Machine-learning estimates, not calculations

When P-421c Pd4S(001) on Pm-3m Cu3Au(100) is calculated with ML-r2SCAN+rVV10, the work of separation is 3.9 J/m².

We ran ML-r2SCAN+rVV10 on tetragonal NbAs(101) on a trigonal NiTe2(0001) substrate and found that its work of separation is 1.4 J/m².

When tetragonal SnO2(101) on a cubic BaF2(110) substrate is calculated with ML-r2SCAN+rVV10, the work of separation is 1 J/m².

We ran ML-r2SCAN+rVV10 on Pm-3m NdZn(110) on Fd-3m LaRu2(110) and found that its work of separation is 3.3 J/m².

We ran ML-r2SCAN+rVV10 on Pd(111) on Na2O(110) (antifluorite structure) (remark: this method failed a lab check: a work of adhesion's change between two substrates) and found that its work of separation is 1.2 J/m².

We ran ML-r2SCAN+rVV10 on I41/amd Sn(110) on P-3m1 Ho2O2Se(0001) (remark: this method failed a lab check: work of separation) and found that its work of separation is 0.6 J/m².

When I4/mmm KrF2(112) on Fm-3m CsF(110) is calculated with ML-r2SCAN+rVV10, the work of separation is 0.5 J/m².

When orthorhombic Cu2SnTe3(101) on an orthorhombic ThS2(001) substrate is calculated with ML-r2SCAN+rVV10 (remark: this method failed a lab check: work of separation), the work of separation is 0.8 J/m².

When C49 ZrSi2(021) on a cubic YSb(100) substrate is calculated with ML-r2SCAN+rVV10, the work of separation is 1.1 J/m².

When rhombohedral Ni3S2(01-12) on a tetragonal CdSnP2(110) substrate is calculated with ML-r2SCAN+rVV10 (remark: this method failed a lab check: work of separation), the work of separation is 1.4 J/m².

When P4/nmm BaZrN2(001) on I4/mmm Ba2ZrO4(001) is calculated with ML-r2SCAN+rVV10, the work of separation is 1.5 J/m².

We ran ML-r2SCAN+rVV10 on cubic TiC(100) on a hexagonal Ru(0001) substrate and found that its work of separation is 3.8 J/m².

When rhombohedral GaF3(01-12) on an orthorhombic GdAlO3(001) substrate is calculated with ML-r2SCAN+rVV10, the work of separation is 2.2 J/m².

We ran ML-r2SCAN+rVV10 on Pb(111) bonded to Al-terminated Ti3AlC2(0001) (remark: this method has passed no lab check, and failed one on pairs that react) and found that its work of separation is 1.3 J/m².

When orthorhombic Ru4Si3(001) on a CaCu5-type YCo5(10-10) substrate is calculated with ML-r2SCAN+rVV10, the work of separation is 4.5 J/m².

We ran ML-r2SCAN+rVV10 on R3m Sb2TeSe2(0001) on I4/mmm Ba2ZnN2(101) and found that its work of separation is 0.5 J/m².

When tetragonal Ti5Se4(110) on a hexagonal Ru2B3(10-12) substrate is calculated with ML-r2SCAN+rVV10, the work of separation is 2 J/m².

When orthorhombic Sr3Sn2O7(100) on an orthorhombic PdS2(001) substrate is calculated with ML-r2SCAN+rVV10, the work of separation is 0.6 J/m².

We ran ML-r2SCAN+rVV10 on A15 Nb3Te(100) on a cubic GeTe(100) substrate (remark: this method failed a lab check: work of separation) and found that its work of separation is 2.5 J/m².

We ran ML-r2SCAN+rVV10 on I41/amd YPO4(110) on Pnnm OsSb2(010) and found that its work of separation is 0.3 J/m².

We ran ML-r2SCAN+rVV10 on P42/nmc Nb4O5(100) on P212121 Ag2SiO3(010) (remark: this method failed a lab check: work of separation) and found that its work of separation is 2.4 J/m².

We ran ML-r2SCAN+rVV10 on Fm-3m Ag(111) on P-421m AgYTe2(001) (remark: this method failed a lab check: work of separation) and found that its work of separation is 0.9 J/m².

When foordite SnNb2O6(100) on an orthorhombic AlGaN2(100) [wurtzite (11-20)] substrate is calculated with ML-r2SCAN+rVV10, the work of separation is 1.3 J/m².

We ran ML-r2SCAN+rVV10 on K(110) bonded to MoN(10−11) (remark: this method has passed no lab check, and failed one on pairs that react) and found that its work of separation is 1.1 J/m².